Surrogate-model predictions

a film of Cu2GeTe3 (101) on LaH2 (111) was studied in ML-predicted r²SCAN+rVV10, where its interfacial work of separation equals 1.8 J m-2. Within ML-predicted r²SCAN+rVV10, a film of MoSi2 (110) on Bi (01-15) is found to have an interfacial work of separation of 1.3 J m-2. Within ML-predicted r²SCAN+rVV10, a film of Ni3Ge (111) on Li (111) is found to have an interfacial work of separation of 2.1 J m-2. a film of PtS (101) on HfGeO4 (001) was studied in ML-predicted r²SCAN+rVV10, where its interfacial work of separation equals 0.5 J m-2. Within ML-predicted r²SCAN+rVV10, C2/m NbTe2(20-1) on R-3m RbLaO2(0001) (remark: this method failed a lab check: work of separation) is found to have an interfacial work of separation of 0.4 J m-2. Within ML-predicted r²SCAN+rVV10, P-3m1 Zr5Te6(10-10) on I4/mmm Ba2PbO4(112) (remark: this method failed a lab check: work of separation) is found to have an interfacial work of separation of 2.5 J m-2. Within ML-predicted r²SCAN+rVV10, Ga (010) on a TaN-ended TaN (0001) (ε-TaN structure) substrate (remark: this method has passed no lab check, and failed one on pairs that react) is found to have an interfacial work of separation of 1.6 J m-2. a film of Nb3S4 (10-10) on ScVO4 (101) was studied in ML-predicted r²SCAN+rVV10 (remark: this method failed a lab check: work of separation), where its interfacial work of separation equals 1.6 J m-2. Within ML-predicted r²SCAN+rVV10, a film of MnBi (10-10) on KLaTe2 (01-12) (remark: this method failed a lab check: work of separation) is found to have an interfacial work of separation of 0.5 J m-2. a film of NbPd3 (101) on YZn (100) was studied in ML-predicted r²SCAN+rVV10, where its interfacial work of separation equals 3.7 J m-2. Fe (110) on a B-ended Ta2B (001) (CuAl2 type) substrate was studied in ML-predicted r²SCAN+rVV10 (remark: this method has passed no lab check, and failed one on pairs that react), where its interfacial work of separation equals 4.9 J m-2. a film of Hf5Ge3 (0001) on SrZn2P2 (0001) was studied in ML-predicted r²SCAN+rVV10 (remark: this method failed a lab check: work of separation), where its interfacial work of separation equals 2.2 J m-2. Within ML-predicted r²SCAN+rVV10, a film of CdTe (100) on KTaO3 (100) is found to have an interfacial work of separation of 0.4 J m-2. Fm-3m Co2FeAl(110) on Fm-3m Au(100) was studied in ML-predicted r²SCAN+rVV10, where its interfacial work of separation equals 3.4 J m-2. Within ML-predicted r²SCAN+rVV10, Cr(110) on MoN(10−10) (δ-MoN structure) (remark: this method has passed no lab check, and failed one on pairs that react) is found to have an interfacial work of separation of 3.9 J m-2. Within ML-predicted r²SCAN+rVV10, R-3m RbTmO2(10-14) on P63/mmc MoSe2(0001) is found to have an interfacial work of separation of 0.4 J m-2. Within ML-predicted r²SCAN+rVV10, a film of Pm (0001) on InGaSb2 (112) [zincblende (110)] (remark: this method failed a lab check: work of separation) is found to have an interfacial work of separation of 2 J m-2. Within ML-predicted r²SCAN+rVV10, a film of K2PtS2 (001) on Sr3BiN (110) is found to have an interfacial work of separation of 1 J m-2. Li (110) on a Ti-ended TiB2 (0001) (aluminium diboride type) substrate was studied in ML-predicted r²SCAN+rVV10 (remark: this method has passed no lab check, and failed one on pairs that react), where its interfacial work of separation equals 2.2 J m-2. a film of Co2B (101) on SiB3 (110) was studied in ML-predicted r²SCAN+rVV10 (remark: this method failed a lab check: work of separation), where its interfacial work of separation equals 3.6 J m-2. Within ML-predicted r²SCAN+rVV10, a film of ScAl3 (110) on MgAu (111) is found to have an interfacial work of separation of 2.5 J m-2. Within ML-predicted r²SCAN+rVV10, a film of Hf5Al3N (10-10) on V3Sn (110) is found to have an interfacial work of separation of 4.3 J m-2. Im-3m Ta(110) on F-43m BAs(110) was studied in ML-predicted r²SCAN+rVV10 (remark: this method failed a lab check: work of separation), where its interfacial work of separation equals 4.1 J m-2. a film of TiAl3 (112) on Pt2Ge3 (100) was studied in ML-predicted r²SCAN+rVV10, where its interfacial work of separation equals 2.9 J m-2. Within ML-predicted r²SCAN+rVV10, P-3m1 SiTe2(01-11) on Pm-3m RuAl(110) is found to have an interfacial work of separation of 2.4 J m-2. Within ML-predicted r²SCAN+rVV10, Immm CsS(011) on Pbcm CaNb2O4(010) is found to have an interfacial work of separation of 1.1 J m-2. Within ML-predicted r²SCAN+rVV10, a film of Tb (10-10) on NiSi2 (110) is found to have an interfacial work of separation of 3.5 J m-2. Pm-3m YZn(110) on F-43m InP(110) was studied in ML-predicted r²SCAN+rVV10 (remark: this method failed a lab check: work of separation), where its interfacial work of separation equals 1.9 J m-2. a film of CuSbS2 (100) on SrO (100) was studied in ML-predicted r²SCAN+rVV10, where its interfacial work of separation equals 0.6 J m-2. Within ML-predicted r²SCAN+rVV10, a film of Dy (0001) on ZrS (001) is found to have an interfacial work of separation of 1.8 J m-2. Pm-3m ScAl3(110) on Fm-3m ScB12(110) was studied in ML-predicted r²SCAN+rVV10, where its interfacial work of separation equals 3.7 J m-2. a film of In (101) on Re (0001) was studied in ML-predicted r²SCAN+rVV10, where its interfacial work of separation equals 2.9 J m-2.